Calculated results with some random noise added

According to approximate HSE06, La on Hf's site next to Ta on Hf's site in HfO2 (Pca21) has a transition level above valence band (-1/-3) of 5.47 eV.
According to approximate HSE06, the hafnium-vacancy pair (Hf_Si–V_Si) in alpha-quartz O2Si (remark: the host may rearrange around Hf_Si–v_Si(-1); Hf_Si–v_Si can rearrange into a lower defect) has a transition level above valence band (0/-1) of 2.6 eV.
According to approximate HSE06, Ga on As's site next to Ga on As's site in zinc-blende GaAs (F-43m) has a binding energy (positive if they attract) (between neutral defects) of 0.87 eV.
At the approximate HSE06 level, the chlorine-germanium pair (Cl_O–Ge_Zr) in monoclinic O2Zr (P21/c) shows a binding energy (positive if they attract) (Cl_O(+1) + Ge_Zr(0) → Cl_O–Ge_Zr(+1)) of 1.56 eV.